Machine-learning estimates, not calculations

surrogate r2SCAN+rVV10 run on orthorhombic CuTe (001) on a tetragonal Cr5B3 (112) substrate finished: separation work = 2.28 J m⁻²
surrogate r2SCAN+rVV10 run on bcc Mo (110) on a trigonal BeF2 (10-11) substrate (remark: this method failed a lab check: work of separation) finished: separation work = 0.8 J m⁻²
surrogate r2SCAN+rVV10 run on Fe(110) on HfSi2(111) (C49 structure) (remark: this method has passed no lab check, and failed one on pairs that react) finished: ideal work of separation (W_sep) = 4.01 J m⁻²
surrogate r2SCAN+rVV10 run on cubic MgPd (111) on a fcc Al (111) substrate finished: separation work = 3.06 J m⁻²
surrogate r2SCAN+rVV10 run on B2 TbMg (110) on a L12 NbRh3 (100) substrate finished: separation work = 4.1 J m⁻²
surrogate r2SCAN+rVV10 run on tetragonal TaO2 (100) on a tetragonal AgInSe2 (101) substrate (remark: this method failed a lab check: work of separation) finished: separation work = 0.68 J m⁻²
surrogate r2SCAN+rVV10 run on Pm-3m TbZn(110) on R-3m Ba3P2O8(0001) (remark: this method failed a lab check: work of separation) finished: separation work = 0.64 J m⁻²
surrogate r2SCAN+rVV10 run on hexagonal Ti2InN (10-10) on a CrB-type TaB (010) substrate finished: separation work = 2.68 J m⁻²
surrogate r2SCAN+rVV10 run on hexagonal Cd (0001) on a hexagonal WS2 (0001) substrate (remark: this method failed a lab check: work of separation) finished: separation work = 0.4 J m⁻²
surrogate r2SCAN+rVV10 run on C15 YPt2 (100) on an orthorhombic CoB (210) substrate finished: separation work = 3.25 J m⁻²
surrogate r2SCAN+rVV10 run on wurtzite-derived Zn2PN3 (100) on a rhombohedral MgCN2 (01-12) substrate finished: separation work = 0.6 J m⁻²
surrogate r2SCAN+rVV10 run on P4/mbm Nb3B2(100) on Pm-3m SrMg(111) finished: separation work = 2.5 J m⁻²
surrogate r2SCAN+rVV10 run on Fe (110) deposited on BeAl2O4 (100) (olivine structure) (remark: this method failed a lab check: a work of adhesion's change between two substrates) finished: ideal work of separation (W_sep) = 1.76 J m⁻²
surrogate r2SCAN+rVV10 run on Pm-3m PrMg(111) on P42/mnm TaO2(100) finished: separation work = 2.66 J m⁻²
surrogate r2SCAN+rVV10 run on cubic V3Sb (100) on a cubic ScN (100) substrate (remark: this method failed a lab check: work of separation) finished: separation work = 2.14 J m⁻²
surrogate r2SCAN+rVV10 run on trigonal CaZn2As2 (10-11) on a rhombohedral RbYS2 (10-11) substrate finished: separation work = 0.57 J m⁻²
surrogate r2SCAN+rVV10 run on B2 HoRh (100) on a tetragonal Nb3B2 (111) substrate finished: separation work = 4.69 J m⁻²
surrogate r2SCAN+rVV10 run on rhombohedral B6As (01-12) on a loellingite FeAs2 (001) substrate finished: separation work = 3.31 J m⁻²
surrogate r2SCAN+rVV10 run on β-Mo2N (001) on a cubic PbS (100) substrate (remark: this method failed a lab check: work of separation) finished: separation work = 1.54 J m⁻²
surrogate r2SCAN+rVV10 run on cubic NbC (100) on a cubic ZrRh3 (110) substrate finished: separation work = 3.41 J m⁻²
surrogate r2SCAN+rVV10 run on bcc Cs (110) on a rhombohedral SrCN2 (11-20) substrate (remark: this method failed a lab check: work of separation) finished: separation work = 0.46 J m⁻²
surrogate r2SCAN+rVV10 run on hexagonal NiSb (10-10) on a cubic LiBr (100) substrate (remark: this method failed a lab check: work of separation) finished: separation work = 0.23 J m⁻²
surrogate r2SCAN+rVV10 run on WC-type MoP (10-11) on a cubic LaMg2 (110) substrate finished: separation work = 2.93 J m⁻²
surrogate r2SCAN+rVV10 run on tetragonal Hf2Si (101) on a tetragonal NdOBr (001) substrate (remark: this method failed a lab check: work of separation) finished: separation work = 0.55 J m⁻²
surrogate r2SCAN+rVV10 run on body-centered tetragonal In (101) on a cubic V3Sb (111) substrate finished: separation work = 2.65 J m⁻²
surrogate r2SCAN+rVV10 run on Tl (0001) deposited on SiC (110) (zinc blende structure) (remark: this method failed its lab check) finished: ideal work of separation (W_sep) = 1.22 J m⁻²
surrogate r2SCAN+rVV10 run on Fm-3m Co(110) on Pbcn W2C(101) finished: separation work = 5.09 J m⁻²
surrogate r2SCAN+rVV10 run on cubic FeNi3 (111) on a hexagonal TaSi2 (0001) substrate finished: separation work = 4.61 J m⁻²
surrogate r2SCAN+rVV10 run on rhombohedral B13C2 (01-12) on a C15 ZrW2 (110) substrate finished: separation work = 5.05 J m⁻²
surrogate r2SCAN+rVV10 run on tetragonal PdS (101) on a γ-AgI (110) substrate finished: separation work = 1.03 J m⁻²
surrogate r2SCAN+rVV10 run on fcc Au (110) on a monoclinic TaSe3 (10-2) substrate finished: separation work = 0.94 J m⁻²
surrogate r2SCAN+rVV10 run on P-6m2 WC(11-20) on Cmc21 Si2N2O(110) (remark: this method failed a lab check: work of separation) finished: separation work = 2.52 J m⁻²